These calculated values have been blurred a little, so none is exact

Compound; Symmetry; Case; Method; Result
beta-Ga2O3; C2/m; empty O lattice site and one S atom in place of a host O atom on neighbouring sites; approximate HSE06; energy gain upon S_O(+2) + v_O(+2) → S_O–v_O(+4) -0.29 eV
cubic BAs; -; C_As substitution next to Si in place of one As atom; approximate HSE06; binding energy (attraction positive) for C_As(-1) + Si_As(-1) → C_As–Si_As(-2) -0.63 eV
4H-SiC; -; phosphorus replacing a silicon atom paired with a fluorine atom at an interstitial site; approximate HSE06; binding energy in the neutral charge state 3.6 eV
wurtzite GaN; P63mc; In_Ga-Ga_i pair; approximate HSE06; +3/+1 ionization level above the VBM 2.33 eV